Estimates, from a fitted model

For each compound: ML-estimated Debye θ [K]; ML-estimated formation enthalpy [eV atom⁻¹]
YNiB3 | 656, -0.64
W0.27Hf0.73 | 183, -0.03
Cr1.34Fe0.66As | 352, -0.26
LaSe3 | 216, -1.48
Fe2.92Si0.9894Sn0.0306Te2 | 235, -0.20
Cu1.35Mn0.497In0.213As0.94 (P4/nmm) | 244, -0.17
Si4FeN | 716, -0.29
PrMnSi3 | 403, -0.56